Values estimated by a neural network

ML-hybrid DFT (HSE06) gives phosphorus on the carbon site in cubic dimagnesium carbide (space group Fm3̄m) (remark: further charges may be stable) a (0/+) thermodynamic transition level above the valence band edge of 1.38 eV.
ML-hybrid DFT (HSE06) gives Co on Zn's site in CaZn2Sb2 (space group P-3m1) (remark: further charges may be stable) a (−/0) thermodynamic transition level above the valence band edge of 0.22 eV.
an ML model of a learned potential gives amorphous As61Sc32Ti7 oxynitride with 29% N a specific mass of 4.12 g/cm3.
ML-DFT (r2SCAN) gives the a-Al₂O₃/Sb₃Zr interface (remark: a learned potential made the glass; this method failed a lab check) an effective work function (EWF) of 4.51 eV.
ML-hybrid DFT (HSE06) predicts that rhombohedral SrPt(LaO₃)₂ (space group R3̄) has an estimated band gap E_g of 3.99 eV.
ML-DFT (r2SCAN) predicts that monoclinic Ca₃Cu₇Ge₄ (space group C2/m) has an enthalpy of formation of -0.32 eV per atom.
ML-hybrid DFT (HSE06) gives CoCrB2O6 (space group C2/c) an estimated band gap E_g of 3.54 eV.
ML-DD-r2SCANH with spin-orbit coupling predicts that Cs2CO3 (space group P21/c) has an estimated band gap E_g of 7.76 eV.
ML-DFT (r2SCAN) gives orthorhombic YFeWO₆ (space group Cmm2) an elastic shear modulus of 80 GPa.
ML-DFT (r2SCAN) gives tetragonal ordered Ta₀.₂₅Nb₀.₇₅Re(104) surface (space group P4/mmm) an E_surf of 3.20 J m-2.
ML-DFT (r2SCAN) predicts that KGe3P3 (space group Pmc21) has a hole effective mass of 1.01 m₀.
ML-r2SCAN+U gives Fe2Nb4O13 (space group C2/m) an average electron effective mass of 4.9 m₀.